Surrogate-model predictions (not simulated directly).

[ML-r²SCAN+rVV10] indium monotelluride [#63], (131) slab: surface energy = 0.38 J/m2
[ML-r²SCAN+U] LiUF6 [Fm-3m]: estimated band gap = 2.86 eV
[ML-r²SCAN+rVV10] melt-quenched amorphous As31Ge22Si47 (remark: a learned potential made the glass): formation energy = 0.08 eV/atom
[ML-r²SCAN+rVV10] Nb2Se [#130], (001) slab: work function = 3.99 eV